A fitted model's guesses for known or invented materials (not simulated directly).

[ML-r2SCAN with HSE06 band edges] Hf2Si contact on diamond(110) (remark: this method failed a lab check): electron barrier = 4.30 eV
[ML-r2SCAN with HSE06 band edges] NiB contact on ZnO(000-1) (remark: this method failed a lab check): electron barrier = -0.12 eV
[ML-r2SCAN with HSE06 band edges] CaBi2 contact on ZnSe(001) (remark: this method failed a lab check): electron barrier = 0.56 eV
[ML-r2SCAN with HSE06 band edges] YC2 on c-BN(110) (remark: this method failed a lab check): electron barrier = 2.17 eV
[ML-r2SCAN with HSE06 band edges] TaGe2 contact on O-terminated diamond(111) (remark: this method failed a lab check): electron barrier = 3.70 eV
[ML-r2SCAN with HSE06 band edges] WB2 on ZnO(10-10) (remark: this method failed a lab check): electron barrier = -0.19 eV
[ML-r2SCAN with HSE06 band edges] TaNi3 on InGaP2(110) (remark: this method failed a lab check): electron barrier = 0.81 eV
[ML-r2SCAN with HSE06 band edges] Hf3Si2 on 6H-SiC(000-1) (remark: this method failed a lab check): electron barrier = 0.85 eV
[ML-r2SCAN with HSE06 band edges] W contact on 3C-SiC(110) (remark: this method failed a lab check): electron barrier = 0.48 eV
[ML-r2SCAN with HSE06 band edges] Y3Au2 contact on F-terminated diamond(110) (remark: this method failed a lab check): electron barrier = 0.70 eV
[ML-r2SCAN with HSE06 band edges] TaPd3 on AlAs(001) (remark: this method failed a lab check): electron barrier = 0.91 eV
[ML-r2SCAN with HSE06 band edges] TiTe contact on AlN(0001) (remark: this method failed a lab check): electron barrier = 1.53 eV
[ML-r2SCAN with HSE06 band edges] Ti2Pd contact on AlGaAs2(110) (remark: this method failed a lab check): electron barrier = 0.71 eV
[ML-r2SCAN with HSE06 band edges] ErZn12 on diamond(001) (remark: this method failed a lab check; 4f levels left out): electron barrier = 4.58 eV
[ML-r2SCAN with HSE06 band edges] Pd contact on O-terminated diamond(110) (remark: this method failed a lab check): electron barrier = 2.96 eV
[ML-r2SCAN with HSE06 band edges] Ta2Si contact on Ga2AsSb(110) (remark: this method failed a lab check): electron barrier = 0.05 eV
[ML-r2SCAN with HSE06 band edges] ScAs contact on N-terminated diamond(001) (remark: this method failed a lab check): electron barrier = 3.43 eV
[ML-r2SCAN with HSE06 band edges] Mo3P on c-BN(110) (remark: this method failed a lab check): electron barrier = 3.04 eV
[ML-r2SCAN with HSE06 band edges] IrGe contact on AlGaN2(000-1) (remark: this method failed a lab check): electron barrier = 2.01 eV
[ML-r2SCAN with HSE06 band edges] ZrZn2 contact on 4H-SiC(0001) (remark: this method failed a lab check): electron barrier = 1.00 eV
[ML-r2SCAN with HSE06 band edges] W contact on Ge(110) (remark: this method failed a lab check): electron barrier = 0.50 eV
[ML-r2SCAN with HSE06 band edges] IrSn2 contact on 3C-SiC(110) (remark: this method failed a lab check): electron barrier = 0.73 eV
[ML-r2SCAN with HSE06 band edges] MoRh3 contact on InAlAs2(110) (remark: this method failed a lab check): electron barrier = 0.52 eV
[ML-r2SCAN with HSE06 band edges] Dy contact on SiGe(110) (remark: this method failed a lab check; 4f levels left out): electron barrier = 0.59 eV
[ML-r2SCAN with HSE06 band edges] Ca2In contact on AlN(000-1) (remark: this method failed a lab check): electron barrier = 2.44 eV
[ML-r2SCAN with HSE06 band edges] ZrRuSi contact on diamond(110) (remark: this method failed a lab check): electron barrier = 4.33 eV
[ML-r2SCAN with HSE06 band edges] Pd2Ga contact on GaSb(110) (remark: this method failed a lab check): electron barrier = 0.36 eV
[ML-r2SCAN with HSE06 band edges] TaRu on CdS(0001) (remark: this method failed a lab check): electron barrier = -0.10 eV
[ML-r2SCAN with HSE06 band edges] Hf5Si3 on Si(111) (remark: this method failed a lab check): electron barrier = 0.43 eV
[ML-r2SCAN with HSE06 band edges] ScNi2 on Ge(111) (remark: this method failed a lab check): electron barrier = 0.39 eV
[ML-r2SCAN with HSE06 band edges] IrTe2 contact on AlGaAs2(001) (remark: this method failed a lab check): electron barrier = 1.11 eV
[ML-r2SCAN with HSE06 band edges] ZrPt3 contact on In2AsP(001) (remark: this method failed a lab check): electron barrier = 0.03 eV